Surrogate-model predictions

Within ML-estimated r²SCAN+rVV10, tetragonal MnAl(001)/hexagonal Pt$_2$Si$_3$(10$\bar{1}$0) is found to have a separation work of 3.1 J m⁻².